Crystal & Symmetry & Method & Vibrational Helmholtz energy A_vib at 298 K [meV per atom] \\
\hline
AgSbZrS4 & Imma, no. 74 & ML-DFT-r2SCAN & -26 \\
CuP2 & Pa-3, no. 205 & ML-DFT-r2SCAN & 9 \\
Fe2Ca3Ge3O12 & Ia-3d, no. 230 & ML-DFT-r2SCAN & 47 \\
PtSc & Pnma, no. 62 & ML-DFT-r2SCAN & -37 \\